Estimates for ideal, clean interfaces

crystal & theory & remark & separation work [J m-2] \\
\hline
YPd$_3$(110) (Pm$\bar{3}$m) covered by WN(10$\bar{1}$0) (P$\bar{6}$m2) & ML-predicted r2SCAN+rVV10 & - & 2.1 \\
BaSnO$_3$(100) (Pm$\bar{3}$m) covered by ScRh$_3$(100) (Pm$\bar{3}$m) & ML-predicted r2SCAN+rVV10 & this method failed a lab check: work of separation & 2.48 \\
CuAu$_3$(100) (Pm$\bar{3}$m) covered by TaO$_2$(100) (P4$_2$/mnm) & ML-predicted r2SCAN+rVV10 & - & 1.13 \\
P63mc MoN(11-20) on Pm-3m CoAl(110) & ML-predicted r2SCAN+rVV10 & - & 3.3 \\
P63/mmc Nb2AlC(0001) on Fm-3m Cu(100) & ML-predicted r2SCAN+rVV10 & - & 4.34 \\
KPrS$_2$(10$\bar{1}$4) (R$\bar{3}$m) covered by KDyS$_2$(10$\bar{1}$4) (R$\bar{3}$m) & ML-predicted r2SCAN+rVV10 & - & 1.15 \\
Hf$_5$Al$_3$N(10$\bar{1}$0) (P6$_3$/mcm) covered by ScPt$_3$(100) (Pm$\bar{3}$m) & ML-predicted r2SCAN+rVV10 & - & 5.29 \\
ScAl$_3$(111) (Pm$\bar{3}$m) covered by Li(111) (Im$\bar{3}$m) & ML-predicted r2SCAN+rVV10 & - & 1.53 \\